Fm-3m ScB12(111) on P41212 TeO2(101) by ML-r²SCAN+rVV10 with HSE06 band edges (remark: this method failed a lab check) => Ec − EF at the interface 1.63 eV